SrDy2GaFeO7 in P43, (001) surface
functional: ML-DFT (r2SCAN)
specific surface energy: 1.32 J/m^2

Mn(H2PO2)2 in R-3, No. 148
functional: ML-r²SCAN+rVV10
G: 11.3 GPa

VCo2Ni in R-3m, No. 166, (10-11)-oriented surface
functional: ML-DFT-PBEsol
specific surface energy: 3.17 J/m^2

Sn2AgIn in Pmmn
functional: ML-DFT (r2SCAN)
formation energy from the elements: 0.07 eV atom⁻¹